Machine-learning estimates, not calculations

We ran ML-estimated r²SCAN+rVV10 on a rhombohedral PtTe(0001)/orthorhombic CrB(010) junction and found that its work of separation is 2.2 J m-2.

When an orthorhombic IrGe(011)/trigonal Ta2C(0001) junction is calculated with ML-estimated r²SCAN+rVV10, the work of separation is 4.27 J m-2.

When P63/mmc Pr(0001) on P-6m2 MoC(11-20) is calculated with ML-estimated r²SCAN+rVV10, the work of separation is 3.32 J m-2.

We ran ML-estimated r²SCAN+rVV10 on a rhombohedral KLaTe2(10-14)/orthorhombic Sr2PdO3(001) junction and found that its work of separation is 0.55 J m-2.

We ran ML-estimated r²SCAN+rVV10 on a cubic ZnS(110)/monoclinic MnPS3(001) junction and found that its work of separation is 0.2 J m-2.

We ran ML-estimated r²SCAN+rVV10 on a cubic RuAl(100)/orthorhombic SrSn(001) junction and found that its work of separation is 2.82 J m-2.

We ran ML-estimated r²SCAN+rVV10 on Pm-3m Ti3InN(100) on Pnnm FeAs2(101) (remark: this method failed a lab check: work of separation) and found that its work of separation is 3.28 J m-2.

When an AgMg(110) coating on Al-terminated Nb2AlC(0001) is calculated with ML-estimated r²SCAN+rVV10 (remark: this method has passed no lab check, and failed one on pairs that react), the work of separation is 2.45 J m-2.

We ran ML-estimated r²SCAN+rVV10 on a cubic ZnGa2O4(100)/cubic MgS(100) junction and found that its work of separation is 1.18 J m-2.

When P213 RhSi(100) on I41md NbP(001) is calculated with ML-estimated r²SCAN+rVV10, the work of separation is 4.41 J m-2.

We ran ML-estimated r²SCAN+rVV10 on a hexagonal NbAu2(10-10)/oP10-CrB4(101) junction and found that its work of separation is 4.18 J m-2.

We ran ML-estimated r²SCAN+rVV10 on a B2 PrMg(110)/tetragonal BaTiO3(100) junction (remark: this method failed a lab check: work of separation) and found that its work of separation is 2.39 J m-2.